Surrogate-model predictions

NbRu(101)/trigonal La2O3(01-11) stack
functional: estimated r2SCAN+rVV10
remark: this method failed a lab check: work of separation
interfacial work of separation: 1.85 J m-2